Predictions of a model fitted to DFT (not first-principles results):

[ML-r²SCAN] F7FeRu (space group #14): electron band mass = 19.6 m0
[ML-r²SCAN] Y2IrPdZn6 (space group Fm-3m): plasma frequency = 3.87 eV